Estimates, from a fitted model

# ML-estimated volume modulus [GPa]; ML-estimated Young's modulus E [gigapascals]; ML-estimated melting point [K]
GaBr5O14 [C2] | 23.2, 37.4, 510
Rh0.53Zn0.47Se2 | 75, 90, 1200
MnSi₃ [C2/m] | 144, 276, 1400
Co(SO₄)F | 50, 96, 870
K₁₃N₂ | 5.6, 4.47, 460
Zn2TiH2O5 | 78, 82, 1200
RbZr₂ZnF₁₁ | 37.1, 58, 1000
NiCl | 32.4, 43.2, 820
CeAl₂Ni₅ | 134, 166, 1400
LaMn2O5 | 142, 181, 1900
Ta₂SiC | 257, 321, 2600
Cd₂Si | 63, 83, 850
AuI₃ | 13.0, 18.5, 500
GdI | 33.3, 45.1, 1500
Ge₃O | 54, 77, 880
Pm₂S₃ | 84, 98, 2000
Cs₁₀EuFe₄Sb₇ | 16.0, 19.5, 960
CrCoAlP | 150, 245, 1600
HfIrAs [P2₁3] | 198, 202, 2200
TaAs₀.₉P₀.₁ | 192, 258, 2300
Sr₂C | 32.3, 37.8, 1400
Si2Rh | 183, 135, 1600
Zr₂IrTe [P6₃/mmc] | 136, 144, 2100
Sr₃Fe₂WO₉ | 159, 175, 1900